A fitted model's guesses for materials that may not exist.

orthorhombic BBaPd8V2 (Cmm2, #35) by ML-HSE → estimated band gap 0.00 eV
Sr6CaSn3N2 (Cmmm) by ML-HSE → estimated band gap 0.00 eV
Mg2GeB48C2 (C222) by ML-HSE → estimated band gap 2.46 eV
monoclinic Ca7Cu3Li3S14Sn2 (P21, #4) by ML-HSE06+D3 → estimated band gap 2.67 eV
orthorhombic Ce9Mg2MnS18Ti2 (Amm2, #38) by ML-HSE → estimated band gap 1.08 eV
triclinic CaGeSSe3 (P1, #1) by an ML model of an optimally tuned hybrid with spin-orbit coupling → estimated band gap 2.09 eV
orthorhombic AlMnO5Si (Pnnm, #58) by ML-HSE → estimated band gap 3.81 eV
monoclinic BaCd3ClHO7Sr3 (C2/m, #12) by ML-G0W0@HSE06 with spin-orbit coupling → estimated band gap 4.03 eV
C6H16Br2N12O (Cmc21) by ML-HSE → estimated band gap 5.33 eV
K2CaCdCl6 (Fm-3m) by ML-HSE → estimated band gap 5.40 eV
monoclinic BiGaH4S6 (C2, #5) by ML-HSE → estimated band gap 2.59 eV
triclinic S7Sb4Tl2 (P-1, #2) by ML-HSE06+D3 → estimated band gap 2.02 eV
CaY4MgCu6 (P3m1) by ML-HSE → estimated band gap 0.00 eV
monoclinic CsSe2Zn (C2/c, #15) by ML-HSE → estimated band gap 2.42 eV
monoclinic C6CaLa2 (P21/c, #14) by ML-HSE → estimated band gap 1.48 eV
trigonal Cs3PrSb2 (P-3m1, #164) by ML-GW (G0W0@r2SCAN) (remark: 4f levels left out) → estimated band gap 1.35 eV
orthorhombic As2GaRb3 (Immm, #71) by ML-DD-r2SCANH with spin-orbit coupling → estimated band gap 1.66 eV
monoclinic K2PuS4Sn (P2/m, #10) by ML-HSE → estimated band gap 0.30 eV
monoclinic BiCrSb14Se24 (Cm, #8) by ML-HSE → estimated band gap 0.83 eV
rhombohedral MnS11Sc2Zr3 (R-3m, #166) by ML-HSE → estimated band gap 0.95 eV
tetragonal Ag3NaS8Si2Zn2 (P-4, #81) by ML-HSE → estimated band gap 2.98 eV
monoclinic Cu2S4Se3 (P21/c, #14) by ML-HSE → estimated band gap 1.40 eV
orthorhombic Cs2Li2Te4Zr (C222, #21) by ML-HSE06+D3 → estimated band gap 2.39 eV
monoclinic BiF2FeO2 (C2/c, #15) by ML-GW (G0W0@r2SCAN) → estimated band gap 3.35 eV